Machine-learning estimates, not calculations

estimated r2SCAN run on bixbyite Y2O3, interstitial P atom in charge state +3 finished: activation energy for migration = 1.96 eV
ML-HSE06 run on zinc-blende InP, mobile interstitial H carrying total charge -1 finished: migration enthalpy = 1.11 eV
ML-r2SCAN run on bixbyite Sc2O3, +4 state of diffusing Zr interstitials finished: migration energy = 2.26 eV
surrogate HSE06 run on GeO2 in P42/mnm, migration of interstitial La, rutile, charge +3 finished: activation energy for migration = 1.51 eV
ML-predicted r2SCAN run on In2O3 in Ia-3, As migration by the interstitial mechanism, bixbyite, charge -1 finished: long-range migration barrier = 1.55 eV
ML-predicted r2SCAN run on GaSb, interstitial Be atoms in charge state 0, zinc-blende finished: migration barrier = 0.64 eV
estimated r2SCAN run on Cu2O, mobile interstitial N in charge state +1, cuprite finished: migration energy = 1 eV
ML-r2SCAN run on BAs, Te_i with charge 0, zinc-blende finished: diffusion barrier = 1.56 eV
estimated r2SCAN run on Si2N2O, +2 state of Ru atom at an interstitial site, orthorhombic finished: kinetic barrier to long-range diffusion = 0.78 eV
ML-HSE06 run on monoclinic HfO2, diffusing Fe interstitials carrying total charge +2 finished: energy barrier for diffusion (excluding formation) = 3.38 eV
ML-r2SCAN run on fcc Pt, H_int finished: migration barrier = 0.54 eV
ML-estimated HSE06 run on La2O3, Ga in interstitial configuration with charge -1, hexagonal finished: migration barrier = 0.68 eV
ML-r2SCAN run on SnO, interstitial Pd atom [0], tetragonal finished: migration energy = 0.62 eV
ML-predicted HSE06 run on Si in Fd-3m, +3 state of interstitially diffusing In, diamond-cubic finished: hopping barrier for long-range diffusion = 1.28 eV
ML-r2SCAN run on Ge in Fd-3m, Hf_int [+4], diamond-cubic finished: migration enthalpy = 1.29 eV
ML-estimated r2SCAN run on Y3Al5O12 in Ia-3d, migration of interstitial As, garnet, charge +3 finished: energy barrier for diffusion (excluding formation) = 1.26 eV
ML-estimated r2SCAN run on In0.5Ga0.5As, with In and Ga in alternate (001) planes (the real alloy is mostly random), Be in interstitial configuration in the 0 charge state finished: energy barrier for diffusion (excluding formation) = 0.85 eV
ML-predicted r2SCAN run on SrTiO3, -1 state of interstitial H atoms, tetragonal finished: migration barrier = 0.88 eV
ML-estimated r2SCAN run on zinc-blende ZnTe, mobile interstitial Cr with charge 0 finished: migration enthalpy = 0.54 eV
ML-predicted HSE06 run on GaAs in F-43m, diffusing S interstitials in the +2 charge state, zinc-blende finished: migration enthalpy = 1.29 eV
ML-predicted r2SCAN run on ZnS, mobile interstitial Al carrying total charge +3, zinc-blende finished: migration barrier = 1.62 eV
estimated r2SCAN run on ZrN in Fm-3m, Ba_N + V_N complex, rock-salt finished: migration barrier = 3.68 eV
ML-predicted r2SCAN run on rhombohedral LaAlO3, Br in interstitial configuration, q = -1 finished: migration energy = 1.12 eV
surrogate r2SCAN run on LiTaO3 in R3c, interstitial Be atom in charge state +2, rhombohedral finished: migration barrier = 0.95 eV